Estimates from a network trained on simulations for possibly hypothetical materials (not first-principles results).

ML-r2SCAN predicts that AuPtCa (#74) has a spectral reflectance R(λ) at 633 nm of 63 %.

ML-r2SCAN gives AlY3As4 (#221) a Young's modulus E of 118 GPa.

ML-r2SCAN gives AgPd2Nd (#225) an interband contribution to ε_2 at 0.75 eV of 42.

ML-r2SCAN predicts that BaY3Ge3SbAu4 (#15) has a ratio of absorption cross-section to particle volume for a small sphere suspended in water at wavelengths of 400 to 700 nm of 14 μm²/μm³.

ML-r2SCAN gives Mo2Hf2C3 (#12) an interband contribution to ε_2 at 1 eV of 26.

ML-r2SCAN predicts that TiAl2MgO6 (#15) has a modulus of hydrostatic compression of 139 GPa.

ML-r2SCAN predicts that Co5Hf (#65) (remark: probably metallic, and in good metals electrons carry most of the heat) has a minimum lattice contribution to the thermal conductivity of 1.1 W m⁻¹ K⁻¹.

ML-r2SCAN gives Ca5Zn2Ga (I4/mcm) an interband contribution to ε_2 at 1.25 eV of 25.